Estimated by a model fitted to DFT

When As substituting for Hf and W substituting for Hf on neighbouring sites in monoclinic HfO2 is calculated with surrogate HSE06 (remark: shallow levels aren't counted), the thermodynamic -3/-4 level above the valence band is 5.51 eV.